| Crystal | Space group | System | Theory | Remark | ε(0/−) − Ev [eV] |
|---|---|---|---|---|---|
| MoSeS (molybdenum sulfide selenide) | P63mc | N at the S position | ML-r²SCAN+rVV10 with HSE06 band edges | further charges may be stable | 0.2 |